1. Cd$_2$SeTe(110) contacted by TaRh$_3$: ML-r2SCAN specific interfacial energy 1.20 J/m²
2. amorphous P63Hf37 oxynitride with 50% N: ML-r2SCAN+rVV10 (remark: a learned potential made the glass) ΔE$_f$ -1.99 eV per atom
3. K2PtCl4 (P4/mmm), (110) surface, from the bulk band edges: ML-HSE06 E$_{vac}$ − E$_{VBM}$ 5.17 eV
4. C$_{11}$H$_{11}$ClO$_3$ (P2$_1$, monoclinic): ML-HSE06 estimated E$_g$ 4.40 eV
5. amorphous Ta65Ni30Bi5 oxide: ML-r2SCAN+rVV10 (remark: a learned potential made the glass) ΔE$_f$ -2.73 eV per atom
6. amorphous In54Ge46 oxide: ML-r2SCAN (remark: a learned potential made the glass) static relative permittivity ε$_r$ 12.4
7. BeF$_2$(10$\bar{1}$0)/InGaO$_3$(0001) stack: ML-r2SCAN+rVV10 (remark: this method failed a lab check) ideal work of separation 1.44 J/m²
8. AgSbO$_3$/PbSn$_{0.25}$Ti$_{0.75}$O$_3$ heterojunction, (001) orientation, at the in-plane lattice constant of SrTiO$_3$: an ML model of a dielectric-dependent hybrid + SOC (remark: this method failed a lab check) ΔE$_v$ (AgSbO$_3$ relative to PbSn$_{0.25}$Ti$_{0.75}$O$_3$) -0.42 eV